## CaSc2O4 in Cmcm, at 300 K
ML-DFT-r2SCAN results
isotopically pure lattice thermal conductivity: 10.5 W/(m K)

## LuO$_{4}$Sb in I4$_{1}$/amd
ML-DFT-r2SCAN results
mean lattice thermal conductivity with one isotope of each element at 300 K by the Boltzmann equation in r2SCAN: 5.3 W/(m K)

## Na3WF8 in C2/c, at 300 K
ML-r²SCAN+U results
isotopically pure lattice thermal conductivity: 1.10 W/(m K)

## Cu$_{2}$C$_{4}$N$_{2}$H$_{4}$SI$_{2}$ in P$\bar{1}$, temperature: 300
ML-DFT-r2SCAN results
mean lattice thermal conductivity with one isotope of each element at 300 K by the Boltzmann equation in r2SCAN: 1.02 W/(m K)

## CaMnSeTe in R3m, absolute temperature 300 K
ML-r²SCAN+rVV10 results
isotopically pure lattice thermal conductivity: 3.3 W/(m K)

## Ca$_{4}$Lu$_{2}$O$_{24}$Zr$_{9}$ in C2/m, temperature: 300
ML-r²SCAN+rVV10 results
mean lattice thermal conductivity with one isotope of each element at 300 K by the Boltzmann equation in r2SCAN: 4.0 W/(m K)

## TlLuS2 in R-3m, at 300 K
ML-r²SCAN+rVV10 results
isotopically pure lattice thermal conductivity: 2.12 W/(m K)

## MgSe2 in Pnnm, at 300 K
ML-DFT-r2SCAN results
isotopically pure lattice thermal conductivity: 6.9 W/(m K)

## As$_{2}$MgZn in Pca2$_{1}$, absolute temperature 300 K
ML-DFT-r2SCAN results
isotopically pure lattice thermal conductivity: 2.53 W/(m K)

## In$_{3}$RbSb$_{2}$Te$_{2}$ in I$\bar{4}$m2, temperature: 300
ML-r²SCAN+rVV10 results
mean lattice thermal conductivity with one isotope of each element at 300 K by the Boltzmann equation in r2SCAN: 1.58 W/(m K)

## BiMnO$_{5}$Sc in Pnma, absolute temperature 300 K
ML-r²SCAN+U results
isotopically pure lattice thermal conductivity: 2.86 W/(m K)

## KNbO$_{2}$(TeO$_{4}$)·H$_{2}$O in P2$_{1}$/c
ML-DFT-r2SCAN results
mean lattice thermal conductivity with one isotope of each element at 300 K by the Boltzmann equation in r2SCAN: 1.59 W/(m K)

## GeP$_{4}$Rb$_{2}$Zn$_{3}$ in C222
ML-DFT-r2SCAN results
mean lattice thermal conductivity with one isotope of each element at 300 K by the Boltzmann equation in r2SCAN: 1.90 W/(m K)

## LiInSiO4 in Pnma, at 300 K
ML-DFT-r2SCAN results
isotopically pure lattice thermal conductivity: 4.0 W/(m K)

## chalcopyrite lithium aluminum telluride, absolute temperature 300 K
ML-r²SCAN+rVV10 results
isotopically pure lattice thermal conductivity: 7.2 W/(m K)

## AlCrO$_{3}$ in R$\bar{3}$c, absolute temperature 300 K
ML-r²SCAN+U results
isotopically pure lattice thermal conductivity: 38 W/(m K)

## LiMnO$_{9}$P$_{3}$ in P$\bar{6}$c2, absolute temperature 300 K
ML-r²SCAN+U results
isotopically pure lattice thermal conductivity: 1.89 W/(m K)

## GaGe$_{2}$Te$_{6}$Y in R3, temperature: 300
ML-r²SCAN+rVV10 results
mean lattice thermal conductivity with one isotope of each element at 300 K by the Boltzmann equation in r2SCAN: 1.18 W/(m K)

## K$_{2}$Po$_{4}$Rb$_{2}$Zr in P$\bar{4}$2c, absolute temperature 300 K
ML-DFT-r2SCAN results
isotopically pure lattice thermal conductivity: 0.296 W/(m K)

## Ca6TeO5 in C2/m, at 300 K
ML-r²SCAN+rVV10 results
isotopically pure lattice thermal conductivity: 5.4 W/(m K)

## AgGeInTe$_{4}$ in I$\bar{4}$
ML-DFT-r2SCAN results
mean lattice thermal conductivity with one isotope of each element at 300 K by the Boltzmann equation in r2SCAN: 2.03 W/(m K)

## Fr2Pd3S4 in Fmmm, temperature: 300
ML-DFT-r2SCAN results
mean lattice thermal conductivity with one isotope of each element at 300 K by the Boltzmann equation in r2SCAN: 2.53 W/(m K)

## AsIn$_{2}$N$_{4}$Sc in R3m
ML-r²SCAN+rVV10 results
mean lattice thermal conductivity with one isotope of each element at 300 K by the Boltzmann equation in r2SCAN: 20.5 W/(m K)

## As$_{2}$Be$_{2}$Sr in P$\bar{3}$m1, absolute temperature 300 K
ML-r²SCAN+rVV10 results
isotopically pure lattice thermal conductivity: 20.6 W/(m K)

## HfO$_{16}$Po$_{7}$ in C2, temperature: 300
ML-DFT-r2SCAN results
mean lattice thermal conductivity with one isotope of each element at 300 K by the Boltzmann equation in r2SCAN: 1.36 W/(m K)

## Ag$_{2}$CdSSe$_{3}$Si in Cm
ML-DFT-r2SCAN results
mean lattice thermal conductivity with one isotope of each element at 300 K by the Boltzmann equation in r2SCAN: 0.51 W/(m K)

## Ag$_{2}$Ba$_{3}$Lu$_{4}$S$_{12}$Sn in P$\bar{1}$, absolute temperature 300 K
ML-DFT-r2SCAN results
isotopically pure lattice thermal conductivity: 1.05 W/(m K)

## RbUO2(HCO3)(CO3) in P21/c
ML-DFT-r2SCAN results
mean lattice thermal conductivity with one isotope of each element at 300 K by the Boltzmann equation in r2SCAN: 0.81 W/(m K)

## YMg2SO7 in P-1, at 300 K
ML-DFT-r2SCAN results
isotopically pure lattice thermal conductivity: 3.02 W/(m K)

## As$_{8}$Ga$_{6}$SbSc$_{3}$ in Cmc2$_{1}$, temperature: 300
ML-r²SCAN+rVV10 results
mean lattice thermal conductivity with one isotope of each element at 300 K by the Boltzmann equation in r2SCAN: 5.3 W/(m K)

## Al$_{7}$Ca$_{3}$In$_{3}$N$_{12}$ in Pc
ML-DFT-r2SCAN results
mean lattice thermal conductivity with one isotope of each element at 300 K by the Boltzmann equation in r2SCAN: 10.8 W/(m K)

## Br$_{7}$F$_{9}$Pt$_{4}$ in Pm, absolute temperature 300 K
ML-DFT-r2SCAN results
isotopically pure lattice thermal conductivity: 1.43 W/(m K)